Learned estimates of DFT results for known or invented materials:

When Li3PtF7 (Cm) is calculated with ML-DFT-r2SCAN, the hole eff. mass (c direction) is 8.5 m0.